# Surrogate-model predictions for real and hypothetical materials (not first-principles results)

With ML-DFT (r2SCAN), we obtain for Al4 Ca3 Y1 in P4/mmm an incompressibility of 45.7 GPa.